Learned estimates of DFT results (not calculations).

ML-r²SCAN run on NbPdAl2 [P4/mmm] finished: E_f = -0.62 eV atom⁻¹